Properties predicted by machine learning for materials that may not exist:

Calculations on GaAlPt₃ in #15 with ML-r²SCAN yield a formation energy with spin-orbit coupling of -0.7 eV/atom.
With ML-r²SCAN, we obtain for CaPd₃Te in #187 a formation energy with spin-orbit coupling of -0.6 eV/atom.
With ML-r²SCAN, we obtain for Ta₂CuCo₉ in #123 a formation energy with spin-orbit coupling of 0.0 eV/atom.
With ML-r²SCAN, we obtain for BiRhPdSn in F-43m a formation energy with spin-orbit coupling of -0.2 eV/atom.
With ML-r²SCAN, we obtain for Cu2Au4Mg5 in P2/m a formation energy with spin-orbit coupling of -0.4 eV/atom.
Calculations on W₂BiZn in #194 with ML-r²SCAN yield a formation energy with spin-orbit coupling of 0.2 eV/atom.
With ML-r²SCAN, we obtain for BiAlSe in #61 a formation energy with spin-orbit coupling of -0.5 eV/atom.
With ML-r²SCAN, we obtain for Y3Pd4Sb4 in Immm a formation energy with spin-orbit coupling of -1.0 eV/atom.
Calculations on LaMgSbO in #129 with ML-r²SCAN yield a formation energy with spin-orbit coupling of -2.2 eV/atom.
Calculations on SrIrCu₂ in #63 with ML-r2SCAN+rVV10 yield a formation energy with spin-orbit coupling of -0.1 eV/atom.
Calculations on Pt₂SiGa in #59 with ML-r²SCAN yield a formation energy with spin-orbit coupling of -0.7 eV/atom.
Calculations on BaAs₂TeS₈ in #148 with ML-r²SCAN yield a formation energy with spin-orbit coupling of -0.5 eV/atom.